# Values estimated by a neural network for real and hypothetical materials (not simulated directly)

With ML-r²SCAN+rVV10 with HSE06 band edges, we obtain for the trigonal SiO2 (10-10)/Ba3V2O8 (01-12) heterojunction a valence offset (film less substrate) of -1.2 eV. With ML-r²SCAN+rVV10 with HSE06 band edges, we obtain for the CsF (100)/NaHoS2 (0001) heterojunction (remark: 4f levels left out) a valence offset (film less substrate) of -2.8 eV. With ML-r²SCAN+rVV10, we obtain for Cs4MgMnPaSe6 in R3 an estimated band gap of 0.8 eV. Calculations on Al4O9W in R-3 with ML-DFT-r2SCAN yield a hole mass of 2.7 m_e.